Surrogate-model predictions for real and hypothetical materials (not calculations).

[ML-r2SCANh] ZnHfN2 (zinc hafnium nitride) [No. 156]: static relative permittivity = 33.3
[ML-r2SCAN+D4] AlSnTe3 (aluminum tin telluride) [No. 148]: static relative permittivity = 16.2
[ML-r2SCAN+U, with HSE06's ε∞] LiAc2WO6 (lithium actinium tungsten oxide) [No. 14]: static relative permittivity = 26.6
[ML-HSE06] LaLu3Mg2Ti2O12 [P21/m]: static relative permittivity = 32.1
[ML-r2SCAN+rVV10 and HSE06] Th3O4Te2 [No. 139]: static relative permittivity = 21.3
[ML-r2SCAN+U+rVV10 and HSE06] Cu4TeBr9Cl5 [No. 2]: static relative permittivity = 7.4
[ML-r2SCANh] FeGa2SeS3 [No. 1]: static relative permittivity = 8.5
[ML-r2SCAN] CaGaSbO5 [C2/c]: static relative permittivity = 12.6